| crystal | space group | case | functional | remark | ionization potential (IP) [eV] |
|---|---|---|---|---|---|
| Sr2GaMoO6 (strontium gallium molybdenum oxide) | I4/m | (001) facet, from the bulk band edges | ML-r2SCAN+U | - | 3.10 |
| Sr2MnHf2O7 (strontium manganese hafnium oxide) | P-42_1m | (110) facet, from the bulk band edges | ML-r2SCAN+U | - | 4.17 |
| ZnCa2B6O12 | P-42c | (001) facet, from the bulk band edges | ML-r2SCAN | - | 5.57 |
| La2Ca4Si3Sb2O16 | P2_1/c | (11-1) facet, from the bulk band edges | ML-r2SCAN+U | - | 5.59 |
| Sc2Cr3S12 (scandium chromium sulfide) | P321 | (0001) facet, from the bulk band edges | ML-HSE06 | - | 6.63 |
| Cs3Co(PO2)6 | Fm-3 | (100) surface, from the bulk band edges | ML-r2SCAN+U | - | 5.24 |
| NbRuSb (niobium ruthenium antimonide) | F-43m | (331) facet, from the bulk band edges | ML-HSE06 | - | 4.50 |
| Na3Tm4TlS9 | P-3m1 | (01-11) surface, from the bulk band edges | ML-r2SCAN | 4f levels left out | 5.68 |
| KC4O3N2H4I | P21/c | (001) surface, from the bulk band edges | ML-r2SCAN | - | 6.12 |
| Cd8Se3S3O2 | Pmn2_1 | (010) facet, from the bulk band edges | ML-r2SCAN | - | 6.20 |
| C3H5ClN2O | P2_1/c | (010) facet, from the bulk band edges | ML-HSE06 | - | 6.97 |
| ZnCu2SiSeS3 | Cm | (010) facet, from the bulk band edges | ML-r2SCAN | - | 5.57 |
| Ba3AlSb3 (barium aluminum antimonide) | Cmce | (201) facet, from the bulk band edges | ML-HSE06 | - | 3.39 |
| Zn2AmYP2O2 | P-1 | (001) facet, from the bulk band edges | ML-r2SCAN | - | 4.35 |
| Ba4Ca7ZnO12 (barium calcium zinc oxide) | P-3m1 | (10-12) facet, from the bulk band edges | ML-r2SCAN | - | 3.55 |
| Cs2TlBiSe3 (cesium thallium bismuth selenide) | P-1 | (100) facet, from the bulk band edges | ML-HSE06 | - | 4.39 |
| SrCo2SeS2 | Pm | (21-1) surface, from the bulk band edges | ML-r2SCAN | - | 4.85 |
| KWSbO6 | Pbcn | (130) surface, from the bulk band edges | ML-r2SCAN | - | 7.83 |
| Lu2TiO5 | Cmcm | (011) surface, from the bulk band edges | ML-HSE06 | - | 6.99 |
| lanthanum orthotantalate (LaTaO4) | C2/c | (100) facet, from the bulk band edges | ML-r2SCAN | - | 6.72 |
| NaLu2F7 (sodium lutetium fluoride) | R-3m | (11-20) facet, from the bulk band edges | ML-r2SCAN | - | 9.09 |
| BaGeP2 | P4_12_12 | (100) facet, from the bulk band edges | ML-HSE06 | - | 4.52 |
| BaMg2FeH8 | I-42d | (001) surface, from the bulk band edges | ML-r2SCAN | - | 4.13 |
| CaBa6Sb2Te10 | Cm | (31-3) facet, from the bulk band edges | ML-HSE06 | - | 4.68 |